formula & space group & functional & G-modulus [GPa] \\
\hline
C1 N1 P3 & #62 & ML-r2SCAN meta-GGA & 48.7 \\
Ga4 Ir1 Mn1 W1 Zr1 & #1 & ML-r2SCAN meta-GGA & 65 \\